# Neural-network predictions for possibly hypothetical materials (not calculations)

## VPt2 on GaSb(110)
ML-r2SCAN results
specific interface energy γ$_i$: 0.43 J m⁻²

## AlSb(001) with a PdCu$_3$ overlayer
ML-r2SCAN results
specific interface energy γ$_i$: 0.23 J m⁻²

## CdTe(110) with a La$_3$In overlayer
ML-r2SCAN results
specific interface energy γ$_i$: -2.09 J m⁻²

## Ge(111) with a Zr$_2$Ga overlayer
ML-r2SCAN results
specific interface energy γ$_i$: -0.25 J m⁻²

## Er2Pt on c-BN(110)
ML-r2SCAN results
specific interface energy γ$_i$: 2.38 J m⁻²

## CoSi on Ga2AsSb(001)
ML-r2SCAN results
specific interface energy γ$_i$: 1.63 J m⁻²

## GaP(001) with a RhSn$_2$ overlayer
ML-r2SCAN results
specific interface energy γ$_i$: 0.97 J m⁻²

## Ge(001) with a Zr$_3$Ga$_2$ overlayer
ML-r2SCAN results
specific interface energy γ$_i$: -0.17 J m⁻²

## In$_2$AsP(001) with a Pt$_2$Si overlayer
ML-r2SCAN results
specific interface energy γ$_i$: 0.80 J m⁻²

## AlP(001) with a Mo$_3$Os overlayer
ML-r2SCAN results
specific interface energy γ$_i$: 1.36 J m⁻²

## Si(111) with an Ag$_3$Sn overlayer
ML-r2SCAN results
specific interface energy γ$_i$: 0.68 J m⁻²

## InGaP$_2$(001) with a Mo$_2$C overlayer
ML-r2SCAN results
specific interface energy γ$_i$: 1.19 J m⁻²